Values estimated by a neural network for real and hypothetical materials (not calculations):

## β-Al1.25Ga0.75O3/β-Al0.5Ga1.5O3 on β-Al1.5In0.25Ga0.25O3(001)
an ML model of a dielectric-dependent hybrid with spin–orbit coupling results
remark: this method failed a lab check
valence band step from the second layer to the first layer: -0.2 eV